Machine-learning estimates, not calculations

Task: estimate the ML-r2SCAN+rVV10 result for cubic Rb2SnCl6(111) covered by zircon GdVO4(100).
Answer: separation work 0.49 J/m^2

Q: What does ML-r2SCAN+rVV10 give for P4/mmm FePt(100) on P-3m1 PtSe2(0001)?
A: The separation work is 1.84 J/m^2.

Q: What does ML-r2SCAN+rVV10 give for orthorhombic MoGe2(001) covered by NaCl-type HgPo(110)?
A: The separation work is 2.07 J/m^2.

Q: What does ML-r2SCAN+rVV10 give for hexagonal C(0001) covered by cubic Laves phase NdMg2(110)?
A: The separation work is 0.83 J/m^2.

Task: estimate the ML-r2SCAN+rVV10 result for cubic Cu3Au(111) covered by cubic YZn(111).
Answer: separation work 2.88 J/m^2

Q: What does ML-r2SCAN+rVV10 give for cubic CsF(100) covered by CsCl-type ErMg(100) (remark: this method failed a lab check: work of separation)?
A: The separation work is 0.62 J/m^2.

Task: estimate the ML-r2SCAN+rVV10 result for trigonal Mg3Sb2(0001) covered by hexagonal C(0001) (remark: this method failed a lab check: work of separation).
Answer: separation work 0.36 J/m^2

Q: What does ML-r2SCAN+rVV10 give for B1 HoN(100) covered by rock-salt NbN(100) (remark: this method failed a lab check: work of separation)?
A: The separation work is 1.5 J/m^2.

Task: estimate the ML-r2SCAN+rVV10 result for cubic HfRu(110) covered by MAX-phase V2GaC(10-10).
Answer: separation work 2.58 J/m^2

Q: What does ML-r2SCAN+rVV10 give for P6/mmm HfB2(10-11) on P-6m2 MoP(10-10)?
A: The separation work is 3.15 J/m^2.

Task: estimate the ML-r2SCAN+rVV10 result for β-Li3Sb(111) covered by hexagonal Ti2InN(0001) (remark: this method failed a lab check: work of separation).
Answer: separation work 1.59 J/m^2

Task: estimate the ML-r2SCAN+rVV10 result for zircon-type CaCrO4(110) covered by rutile-type RuO2(101) (remark: this method failed a lab check: work of separation).
Answer: separation work 0.88 J/m^2

Task: estimate the ML-r2SCAN+rVV10 result for hexagonal K3P(0001) covered by tetragonal NbP(101) (remark: this method failed a lab check: work of separation).
Answer: separation work 0.87 J/m^2

Q: What does ML-r2SCAN+rVV10 give for P-6m2 TaN(10-11) on Pnma SrNbO3(100)?
A: The separation work is 3.25 J/m^2.

Task: estimate the ML-r2SCAN+rVV10 result for tetragonal Mo5Si3(110) covered by cubic ScAl3(110).
Answer: separation work 3.24 J/m^2

Q: What does ML-r2SCAN+rVV10 give for cubic NbC(100) covered by D03-ordered Fe3Al(100)?
A: The separation work is 3.56 J/m^2.

Q: What does ML-r2SCAN+rVV10 give for a Tl(0001)/rutile-type ZnF2(110) stack (remark: this method failed a lab check: a work of adhesion's change between two substrates)?
A: The ideal work of separation (W_sep) is 0.52 J/m^2.

Q: What does ML-r2SCAN+rVV10 give for tetragonal Cu2ZnGeSe4(101) covered by cubic Ti2C(110) (remark: this method failed a lab check: work of separation)?
A: The separation work is 3.57 J/m^2.

Task: estimate the ML-r2SCAN+rVV10 result for I4/mcm Ta2B(001) on Pnma SrSnO3(010) (remark: this method failed a lab check: work of separation).
Answer: separation work 4.12 J/m^2

Task: estimate the ML-r2SCAN+rVV10 result for L12 ScRh3(100) covered by Cu3Au-type VIr3(111).
Answer: separation work 4.94 J/m^2

Task: estimate the ML-r2SCAN+rVV10 result for half-Heusler YPtSb(100) covered by trigonal NiTe2(0001) (remark: this method failed a lab check: work of separation).
Answer: separation work 1.09 J/m^2

Task: estimate the ML-r2SCAN+rVV10 result for P63/m Nb3Se4(10-10) on Fm-3m LiI(110) (remark: this method failed a lab check: work of separation).
Answer: separation work 0.54 J/m^2

Task: estimate the ML-r2SCAN+rVV10 result for P63/mmc La(0001) on Pm-3m NbIr3(111).
Answer: separation work 3.68 J/m^2

Task: estimate the ML-r2SCAN+rVV10 result for orthorhombic Ta5B6(010) covered by hexagonal Nb2AlC(0001).
Answer: separation work 6.3 J/m^2

Task: estimate the ML-r2SCAN+rVV10 result for hexagonal Nb2GaC(0001) covered by tetragonal NbAs(101).
Answer: separation work 3.96 J/m^2

Task: estimate the ML-r2SCAN+rVV10 result for Pmmn RuB2(100) on Pm-3m SrTl(110).
Answer: separation work 2.12 J/m^2

Q: What does ML-r2SCAN+rVV10 give for P-4m2 AlGaAs2(001) [zincblende (100)] on I-42m Cu2ZnGeSe4(001)?
A: The separation work is 1.03 J/m^2.

Q: What does ML-r2SCAN+rVV10 give for orthorhombic CdP2(010) covered by hexagonal Cr2AlC(0001) (remark: this method failed a lab check: work of separation)?
A: The separation work is 2.84 J/m^2.

Task: estimate the ML-r2SCAN+rVV10 result for MgCu2-type YPt2(110) covered by Cu3Au-type HfIr3(110).
Answer: separation work 4.79 J/m^2

Task: estimate the ML-r2SCAN+rVV10 result for B1 TbTe(100) covered by cubic VN(100).
Answer: separation work 1.04 J/m^2

Q: What does ML-r2SCAN+rVV10 give for rosiaite-type PbSb2O6(11-20) covered by hexagonal Zn(10-10) (remark: this method failed a lab check: work of separation)?
A: The separation work is 1.42 J/m^2.

Q: What does ML-r2SCAN+rVV10 give for a Cu(001)/Sr-terminated orthorhombic perovskite-type SrZrO3(010) stack (remark: this method failed a lab check: a work of adhesion's change between two substrates)?
A: The ideal work of separation (W_sep) is 1.03 J/m^2.